Approximate values from a learned model (not first-principles results).

Formula	Space group	Theory	Energy separation of the spin-split conduction bands [meV]
CrInSnO6	#149	ML-r2SCAN + SOC	0.1
HfTiO4	P1	ML-r2SCAN + SOC	12.2
(NH4)2GeF6	#186	ML-r2SCAN + SOC	0.0
Ba2Hf6BCl17	#62	ML-r2SCAN + SOC	0.0